Crystal, Symmetry, Case, Method, Remark, Result
ScMgIrPt, P4mm, -, ML-DFT-r2SCAN, -, estimated E_g 0.0 eV
monolayer ZrSe2/As(01-12), -, -, ML-r2SCAN+rVV10, -, work per unit area to rigidly separate the interface 0.4 J/m²
CaYRhGe2, C2/m, (11-1) surface, ML-RPBE, -, adsorption energy of atomic chlorine at the GGA-RPBE level -2.2 eV
VCaO3, P-1, -, ML-DFT-HSE06, -, high-frequency dielectric constant 4.2
Sn2HgMgAs4, I-4, point defect Ga_Hg, ML-DFT-HSE06, further charges may be stable, trap level E_t − E_v (+/0) 0.4 eV
B14H20TlCl10O8, P-1, -, ML-DFT-HSE06, -, estimated E_g 3.8 eV
PbAu4Zn, F-43m, "point defect V_Au^0, Au-rich", ML-DFT-r2SCAN, -, defect formation enthalpy ΔH_f 0.3 eV
CuNa2Cs3Te3, Cmme, -, ML-r2SCAN+rVV10, -, formation energy per atom -1.0 eV/atom
Cmcm YGe(001)/P42/mnm MgTa2O6(100) stack, -, -, ML-r2SCAN+rVV10, this method failed a lab check, work of separation per unit area 1.3 J/m²
SrGe2O3, Pcca, -, ML-optB86b-vdW, -, formation energy per atom -1.9 eV/atom
ZnCaSr4Si8B4O28(001) slab, Cm, -, ML-DFT-r2SCAN, -, specific surface energy 1.2 J/m²
Sr4I2O7(131) slab, Cmmm, -, ML-DFT-r2SCAN, -, specific surface energy 0.4 J/m²